Estimates, from a fitted model

# ML-estimated atomic volume Ω [Å³]; ML-estimated Debye temperature Θ_D [K]
Sr2NaSiO4H (space group P21/m) = 13.8, 400
Rb$_2$Zn$_2$Te$_2$O$_7$ = 18.6, 230
LiCr2BiO8 = 12.8, 340
KYH2C2SO9 = 12.4, 350
Dy$_6$Co$_{12}$Si$_4$C (space group No. 229) = 14.8, 380
SnBi$_2$Se$_6$ = 27, 170
Cs$_6$SiNCl$_5$O$_2$ = 32, 140
Sr$_2$ZnAs$_2$ = 27, 270
Na3CrO4F = 14.0, 370
SnMo$_3$S$_7$I$_6$ = 30, 150
CaGeN$_2$ = 13.2, 510
CuH$_3$B$_3$O$_3$BrY$_3$ = 12.7, 390
C$_4$Cl$_2$H$_{12}$OZr$_2$ = 11.3, 300
Na$_3$Sr$_3$InP$_4$ = 26, 290
SrNi$_2$As$_6$H$_4$O$_{14}$ = 12.9, 330
NdSiPd3 = 17.3, 250
Ge4Co = 16.3, 360
LiEuCd$_3$AsP$_2$ = 22, 250
Al$_2$InAs$_3$O$_{12}$ = 13.2, 400
AgHg2ScTe4 = 31, 140
DyO9Cl3 = 14.7, 260
Gd2Mo3Se12 = 25, 190
CaSc3Cd5 = 23, 250
CuH$_8$C$_5$Cl$_2$O$_3$ = 11.0, 280
LiAgS = 17.5, 270
Cs$_3$B$_2$V$_3$H$_2$O$_{13}$ = 15.6, 260
H$_5$Hg$_7$NSe$_2$Ta = 18.4, 120
Ge$_2$ISe$_8$Tb$_3$ = 26, 210
Nb$_{0.94}$Pt$_{0.06}$ = 17.7, 290
CsRbS = 38, 140
SmYO$_3$ = 14.5, 450
Ir$_3$P = 13.7, 300